| Compound | Space group | Method | Free-carrier plasma frequency [eV] |
|---|---|---|---|
| Mg5Ga6 | Immm | ML-r²SCAN | 6.60 |
| Hf₆Al₇Ga₁₆ intermetallic | Fm-3m | ML-r²SCAN | 3.20 |
| Ni₃Zn₆Al₂TaCa₄ | I4/mmm | ML-r²SCAN | 3.20 |
| Zn₄RuAl intermetallic | P4/mcc | ML-r²SCAN | 4.39 |